Rough figures, taken from calculations and perturbed at random.

Evaluating the unrelaxed work of separation for a largely disordered CuSr gate on amorphous Al2O3 (remark: a learned potential made the glass) with approximate r2SCAN gives 2.87 J/m².
For a system consisting of monolayer PdS2 on Cr(110) (remark: the sheet didn't stay whole), the approximate r2SCAN+rVV10 unrelaxed work of separation is 5.87 J/m².
The value we adopt for the approximate r2SCAN unrelaxed work of separation of largely disordered Al3Ru on amorphous ZrO2 with 2 O/nm² between them (remark: a learned potential made the glass) is 3.61 J/m².
According to approximate r2SCAN, the unrelaxed work of separation for a crystalline VWC2 gate on amorphous HfO2, interfacial oxygen 4.5 nm⁻² (remark: a learned potential made the glass) equals 2.33 J/m².
The table lists the approximate r2SCAN unrelaxed work of separation for an InRu gate on amorphous SiO2 (remark: a learned potential made the glass) as about 0.02 J/m².
We report the approximate r2SCAN unrelaxed work of separation for a largely disordered Y3Ti gate on amorphous ZrO2, interfacial oxygen 7 nm⁻² (remark: a learned potential made the glass) as about 3.9 J/m².
Result for a LuTi gate on amorphous Al2O3 (remark: a learned potential made the glass), approximate r2SCAN level, unrelaxed work of separation: 3.80 J/m².
Estimated unrelaxed work of separation for a Mo3Mn gate on amorphous ZrO2 (remark: a learned potential made the glass) (approximate r2SCAN): 2.89 J/m².
According to approximate r2SCAN+rVV10, the unrelaxed work of separation for monolayer Sb2Te3 on Pd(110) (remark: the sheet didn't stay whole) equals 3.8 J/m².
Method: approximate r2SCAN; property: unrelaxed work of separation; structure: a NbNi gate on amorphous SiO2 (remark: a learned potential made the glass); value: 1.7 J/m².
Approximate r2SCAN | a V gate on amorphous SiO2 (remark: a learned potential made the glass) | unrelaxed work of separation | 3.5 J/m²
